Task: estimate the ML-r2SCAN+rVV10 result for amorphous Sr43Bi41La16 oxide (remark: a learned potential made the glass).
Answer: Young's modulus of elasticity 43.9 GPa

Q: What does ML-r2SCAN+rVV10 give for Mg5Se4S9 in I-4m2?
A: The estimated band gap is 1.07 eV.

Task: estimate the ML model of a dielectric-dependent hybrid with spin–orbit coupling result for β-Al0.75In0.5Ga0.75O3/β-Lu2O3 grown on β-Al0.75Ga1.25O3(−201) (remark: this method failed a lab check).
Answer: barrier height for holes going from β-Al0.75In0.5Ga0.75O3 to β-Lu2O3 -0.43 eV

Q: What does ML-r2SCAN+rVV10 with HSE06 band edges give for spinel Co3O4(100) with a NaCl-type ThGe(100) overlayer (remark: this method failed a lab check)?
A: The n-type Schottky barrier is 1.23 eV.

Q: What does ML-r2SCAN+rVV10 give for a (02-21)-oriented surface of YInSe2 in R-3m?
A: The surface energy γ is 0.48 J m⁻².

Task: estimate the ML-r2SCAN+rVV10 result for single-layer BiOCl in contact with Tl(0001).
Answer: unrelaxed interfacial cleavage energy 0.33 J m⁻²

Q: What does ML-HSE06 give for Gd2Zn2O5 in Pnma?
A: The formation energy from the elements is -2.59 eV/atom.

Task: estimate the ML-r²SCAN result for KFeNO3 in C2/m.
Answer: formation energy from the elements -1.16 eV/atom

Q: What does ML-r²SCAN give for a-Fe54Co39Si7 (at.%) (remark: a learned potential made the glass; the modulus is about 15% above a fully relaxed glass's)?
A: The Young's modulus of elasticity is 160 GPa.

Task: estimate the ML-r2SCAN+rVV10 with HSE06 band edges result for Na at an interstitial site (Na(i)) in WO2Cl2 in Pmc21 (at the defect's most favorable μ limit) (remark: further charges may be stable).
Answer: formation energy ΔEf with the Fermi level at the center of the bandgap -0.67 eV

Q: What does ML-r2SCAN+rVV10 with HSE06 band edges give for tetragonal ZnF2(110) deposited on CaSe2(112) [I4/mcm]?
A: The barrier height for holes going from ZnF2 to CaSe2 is -4.71 eV.

Q: What does ML-HSE06 with spin–orbit coupling give for Ge/Al0.125Ga0.875As0.5P0.5 on GaAs(001) (remark: this method failed a lab check)?
A: The barrier height for holes going from Ge to Al0.125Ga0.875As0.5P0.5 is 0.80 eV.

Q: What does ML-r²SCAN give for Cs2KTa(O2)4 in P21/m?
A: The bulk modulus B is 26.9 GPa.

Q: What does ML-r²SCAN give for Ni8Pt2Ge in C2/m?
A: The bulk modulus B is 218 GPa.

Task: estimate the ML-r²SCAN result for NaLiAc2O4 in Cmcm.
Answer: hole eff. mass 3.01 m_0

Task: estimate the ML model of a dielectric-dependent hybrid with spin–orbit coupling result for KNbO3/CaZrO3 grown on BiAl0.25Sc0.75O3(001) (remark: this method failed a lab check).
Answer: barrier height for holes going from KNbO3 to CaZrO3 0.46 eV

Task: estimate the ML-r2SCAN+rVV10 result for melt-quenched amorphous Al2O3–SiO2–TiO2 (40.8 mol% Al2O3, 29.6 mol% SiO2, 29.6 mol% TiO2) (remark: a learned potential made the glass).
Answer: mass density 3.12 g/cm³

Q: What does ML-r²SCAN give for a (0001)-oriented surface of TiW3Fe8 in P3m1?
A: The work function Φ is 4.15 eV.

Task: estimate the ML-r2SCAN+U and HSE06 result for Ca2NiFeSi4O12 in C2.
Answer: static relative permittivity 8.4

Task: estimate the ML-HSE06 result for Ti16PdSb16 in R3m.
Answer: estimated band gap 0.00 eV

Q: What does ML-RPBE give for a (1 0 2)-oriented surface of Fe4CoAl5 in P4/mmm?
A: The adsorption energy of CO calculated with the RPBE functional is -1.78 eV.

Q: What does ML-r2SCAN+rVV10 with HSE06 band edges give for the interface between Rh(111) and SnO2-terminated BaSnO3(001) (cubic perovskite structure)?
A: The n-type Schottky barrier is 0.33 eV.

Task: estimate the ML-r²SCAN result for a (2 2 1)-oriented surface of Fe13Pt3 in Pm-3m.
Answer: work function Φ 4.28 eV

Task: estimate the ML-r²SCAN result for CaMg3(CO3)4 in P-3m1 (at 300 K).
Answer: isotopically pure κph 4.9 W m-1 K-1